Output of a DFT surrogate for materials that may not exist.

When Mn$_2$ScAl (space group #123) is calculated with ML-r²SCAN, the formation energy is -0.24 eV/atom.